Properties predicted by machine learning for real and hypothetical materials (not first-principles results):

Within ML-r2SCAN+rVV10, amorphous 29.9B2O3-58.4SnO2-11.7ZrO2 (mol%) (remark: a learned potential made the glass) is found to have a density of 4.75 g/cm³.
Within ML-r²SCAN, a (3-1-21)-oriented surface of Mn3O2(SO4) [R3] (from the bulk band edges) is found to have an ionization energy of 5.37 eV.